A fitted model's guesses for materials that may not exist (not simulated directly)

formula	method	remark	work of separation (WoS) [J m⁻²]
K(110) on MgWO4(010) (wolframite structure)	ML-r2SCAN+rVV10	this method failed a lab check	0.5